Machine-learning estimates, not calculations

Q: What does ML-HSE06 give for As on O's site next to a vacancy of O in Si2N2O (Cmc21) (remark: shallow levels aren't counted)?
A: The transition level below conduction band (+2/+1) is 5.44 eV.

Q: What does surrogate HSE06 give for lanthanum incorporated on the aluminum sublattice paired with lithium incorporated on the aluminum sublattice in α-Al2O3 (R-3c) (remark: shallow levels aren't counted)?
A: The transition level below conduction band (+2/+1) is 7.82 eV.

Q: What does ML-HSE06 give for Li on Zn's site next to Si on In's site in InGaZnO4 (P2/m) (an ordered alloy) (remark: shallow levels aren't counted)?
A: The transition level below conduction band (+1/0) is 2.52 eV.

Task: estimate the ML-estimated HSE06 result for potassium incorporated on the lanthanum sublattice paired with yttrium incorporated on the lanthanum sublattice in A-La2O3 (remark: shallow levels aren't counted).
Answer: transition level below conduction band (0/-2) 4.11 eV

Q: What does ML-predicted HSE06 give for aluminum incorporated on the zirconium sublattice paired with manganese at an interstitial site in monoclinic ZrO2 (remark: shallow levels aren't counted)?
A: The transition level below conduction band (0/-1) is 1.26 eV.

Q: What does ML-HSE06 give for Si on O's site next to Y on Hf's site in HfO2 (Pca21) (remark: shallow levels aren't counted)?
A: The transition level below conduction band (+3/+1) is 3.12 eV.

Q: What does estimated HSE06 give for nitrogen incorporated on the oxygen sublattice paired with silicon incorporated on the zirconium sublattice in ordered Hf0.5Zr0.5O2 (Pc) (ordered alloy) (remark: shallow levels aren't counted)?
A: The transition level below conduction band (+1/-1) is 3.34 eV.

Q: What does ML-estimated HSE06 give for carbon incorporated on the oxygen sublattice paired with the silicon vacancy in zircon-type HfSiO4 (remark: shallow levels aren't counted)?
A: The transition level below conduction band (+3/+2) is 5.04 eV.

Task: estimate the ML-predicted HSE06 result for chlorine incorporated on the nitrogen sublattice paired with phosphorus incorporated on the aluminum sublattice in AlN (remark: shallow levels aren't counted).
Answer: transition level below conduction band (+2/0) 1.82 eV